amorphous As36Se64 by ML-r²SCAN+D3 (remark: a learned potential made the glass) -> estimated bandgap without tail states 1.7 eV
hexagonal La(0001) contact to c-BN(110) by ML-r²SCAN+rVV10 with HSE06 band edges (remark: this method failed a lab check) -> n-type barrier height 2.8 eV
cesium lead bromide [Pm-3m, no. 221], (210) facet by ML-r²SCAN+rVV10 -> VBM depth below vacuum 5.4 eV
β-In0.25Ga1.75O3/β-AlIn0.25Ga0.75O3 on β-Al1.25In0.25Ga0.5O3(010) by an ML model of a dielectric-dependent hybrid+SOC (remark: this method failed a lab check) -> CBO (β-AlIn0.25Ga0.75O3 relative to β-In0.25Ga1.75O3) 0.9 eV
BaTm2Te4 [Pnma, no. 62], (101) facet by ML-r²SCAN+rVV10 -> surface energy γ 0.7 J/m^2
TlYP2S7 [P21/c, no. 14], (010) facet, from the bulk band edges by ML-hybrid DFT (HSE06) -> VBM depth below vacuum 6.7 eV
a-Mg0.8Sc0.2O0.94N0.1/InAlAs2 insulator-semiconductor interface by ML-r²SCAN with hybrid band edges (remark: a learned potential made the glass; this method failed a lab check) -> ΔE_c (Mg0.8Sc0.2O0.94N0.1 relative to InAlAs2) 1.4 eV
Ba2TiS4 [P21/m], interstitial H by ML-DD-RSH-CAM (remark: further charges may be stable) -> acceptor ionization energy (0/-) 2.7 eV